Predictions of a model fitted to DFT for real and hypothetical materials (not calculations).

At the ML-r2SCAN level, SrGa₂PtO₆ in #2 shows a mean lattice thermal conductivity with one isotope of each element at 300 K by the Boltzmann equation in r2SCAN of 6.7 W/(m K). At the ML-r2SCAN+rVV10 level, NaTl5Se2S7 in Cmc21 (temperature: 300) shows a mean lattice thermal conductivity with one isotope of each element at 300 K by the Boltzmann equation in r2SCAN of 0.34 W/(m K). At the ML-r2SCAN level, SrW₂O₇ in #2 shows a mean lattice thermal conductivity with one isotope of each element at 300 K by the Boltzmann equation in r2SCAN of 2.16 W/(m K). According to ML-r2SCAN, BaCa2Zn3Si9O24 in P21 has a mean lattice thermal conductivity with one isotope of each element at 300 K by the Boltzmann equation in r2SCAN of 1.67 W/(m K). At the ML-r2SCAN level, norsethite BaMg(CO₃)₂ in #166 (temperature: 300) shows a mean lattice thermal conductivity with one isotope of each element at 300 K by the Boltzmann equation in r2SCAN of 1.71 W/(m K). At the ML-r2SCAN+U level, NdV₂Bi₃O₁₁ in #5 (at 300 K) shows an isotopically pure lattice thermal conductivity of 1.03 W/(m K). According to ML-r2SCAN, CuAl₅Te₈ in #111 has a mean lattice thermal conductivity with one isotope of each element at 300 K by the Boltzmann equation in r2SCAN of 5.4 W/(m K). According to ML-r2SCAN+rVV10, Y₂ZnSe₄ in #62 has a mean lattice thermal conductivity with one isotope of each element at 300 K by the Boltzmann equation in r2SCAN of 3.06 W/(m K).